These calculated values have been blurred a little, so none is exact

approximate HSE06 predicts that diffusing Ag interstitials in charge state +2 in HfO2 [P21/c] (monoclinic, unpaired electrons: 1) has an energy barrier for diffusion (excluding formation) (within the (1 0 0) plane) of 2.39 eV.

approximate HSE06 gives C at a site normally held by N adjacent to Ge at a site normally held by Si in β-Si3N4 a transition level above valence band (+1/0) of 0.85 eV.

approximate r2SCAN predicts that Mo_Nb bound to a nearest-neighbour Nb vacancy in bcc Nb has a diffusion barrier (in all three dimensions) of 1.7 eV.

approximate HSE06 gives the Al_Hf-Sr_Hf pair in HfZrO4 [Pc] (an ordered alloy) (remark: the host may rearrange around Al_Hf–Sr_Hf(0); the host may rearrange around Al_Hf(+1); the host may rearrange around Sr_Hf(+2)) a binding energy (positive if they attract) (Fermi level at the host's own trapped hole's level) of 0.68 eV.

approximate HSE06 predicts that a complex of Zr in place of one Y atom and an extra, interstitial H atom in cubic Y2O3 [Ia-3] has a reaction energy gain for Zr_Y(0) + H_i(-1) → Zr_Y–H_i(-1) of 0.11 eV.

approximate HSE06 gives the nearest-neighbour pair of a single Li interstitial and C substituting for O in α-quartz SiO2 a binding energy of the pair in charge state -1 of 2.76 eV.

approximate HSE06 gives a single Li atom replacing Ga next to Be at a site normally held by Ga in β-Ga2O3 an energy lowering upon pairing, Be_Ga(-1) + Li_Ga(0) → Be_Ga–Li_Ga(-1) of 0.91 eV.

approximate HSE06 gives the first-neighbour pair formed by the Sn_In substitutional defect and interstitial H in bixbyite In2O3 [Ia-3] a binding energy (positive if they attract) (Sn_In(+1) + H_i(+1) → Sn_In–H_i(+2)) of -0.27 eV.

approximate HSE06 gives the Cd_Ga-Li_i complex in hexagonal GaN a binding energy of the complex formed via Cd_Ga(0) + Li_i(+1) → Cd_Ga–Li_i(+1) of -0.28 eV.

approximate r2SCAN predicts that the Cu interstitial carrying total charge +1 in SiC [F-43m] (3C) has a rate-limiting migration barrier (in all three dimensions) of 2.06 eV.

approximate r2SCAN predicts that vacancy-mediated Ni_Ti (V_Ti partner) in TiSi2 (C54) has a migration barrier (along [1 1 0]) of 4.48 eV.

approximate HSE06 predicts that substitutional S on the Se sublattice diffusing with a Se vacancy with charge +2 in ZnSe [F-43m] (zinc-blende) has a migration barrier (in all three dimensions) of 1.8 eV.